intermetallic Rb2Au3 (Immm) was studied in ML-r²SCAN+rVV10, where its formation energy equals -0.30 eV/atom. Within ML-r2SCAN, PbCrO4 (P-1) is found to have an electronic permittivity by r2SCAN of 4.93.